Estimates, from a fitted model

For each compound: ML-estimated bulk modulus [GPa]; ML-estimated enthalpy of formation ΔH_f [eV/atom]; ML-estimated Young's modulus [GPa]; ML-estimated modulus of rigidity [GPa]
Ce0.92Er0.08In7Pt2, 81 -0.55 90 32.7
Cu(ClO3)2, 18.8 -0.22 29 11.4
Co3Ga, 175 -0.17 160 60
thulium trihydride (TmH3), 91 -0.63 140 57
Gd2CdGe2, 77 -0.76 120 47.6
InMo2Si9O9, 110 -1.68 160 65
Mg0.75Fe2.25O4, 187 -2.01 200 73
CsISeO2, 15.5 -1.21 21 8.1
Y5Co1.4Fe0.6, 53 -0.15 59 22.2
HfAl1.81Cu0.19, 120 -0.46 190 79
Ni2FeRe0.5Os0.5O6, 182 -1.45 180 69
AsMo3O3, 129 -1.38 160 61
CeGdS3, 82 -2.37 90 36.4
Ge2NCl5, 10.4 -0.89 15 6.0
Sn5Ir6Mo2, 192 -0.22 200 75
AgTbTe2, 45.5 -1.04 56 21.9